Approximate values from a learned model for materials that may not exist:

ML-r2SCAN+rVV10 with HSE06 band edges run on Te (P3₁21), point defect Hᵢ, under the most favorable growth conditions for the defect (remark: further charges may be stable) finished: defect formation energy with EF halfway between the VBM and CBM = 1.7 eV
ML-r2SCAN+U run on In₃CrO₆ (R-3) (remark: without LO-TO splitting) finished: highest phonon wavenumber at q = 0 (without LO–TO splitting) = 657 cm⁻¹
ML-r2SCAN+rVV10 run on monolayer BiOBr on IrTe2 finished: work of separation without relaxation = 0.2 J/m²
ML-r²SCAN run on a-Ga₂O₃-SnO₂-HfO₂ (molar ratio 42.9:32.9:24.3) (remark: a learned potential made the glass) finished: DC dielectric constant = 14
ML-r²SCAN run on Ba₂SrTaAlSO₁₀ (P312) finished: high-frequency dielectric constant = 3.3
ML-r2SCAN+rVV10 run on Cs2Te (Pnma), at 300 K finished: kL (no isotope scattering) = 0.4 W/(m·K)
an ML model of a dielectric-dependent hybrid with spin–orbit coupling run on junction between KTa₀.₅Sb₀.₅O₃ and Ba₀.₅Pb₀.₅Hf₀.₅Ti₀.₅O₃, pseudomorphic on LaInO₃(001) (remark: this method failed a lab check) finished: valence-band edge of the first layer above that of the second layer = -0.8 eV
ML-r2SCAN with HSE06 band edges run on BaMg5As4 (P-3m1), Cr on Mg's site (remark: further charges may be stable) finished: acceptor ionization energy (0/−) = 0.8 eV
ML-r²SCAN run on Pt3In on CdZnTe2(001) finished: interfacial energy γ = 0.6 J/m²
ML-r2SCAN+rVV10 with HSE06 band edges run on tetragonal BaSrTi₂O₆(100) [perovskite (110)] covered by hexagonal TaSi₂(10-10) (remark: this method failed a lab check) finished: electron Schottky barrier = 0.1 eV
ML-r²SCAN run on film of largely disordered IrLu on HfO₂ (remark: a learned potential made the glass; this method failed a lab check) finished: effective gate work function φm,eff = 3.6 eV
ML-r²SCAN run on Y3Ir2Au (P4/mmm) finished: plasma energy ħω_p = 5.0 eV